Output of a DFT surrogate for known or invented materials (not simulated directly)

When SrAg2Se2 (#141) is calculated with ML-r2SCAN (remark: without LO-TO splitting), the highest zone-center phonon is 224 cm-1.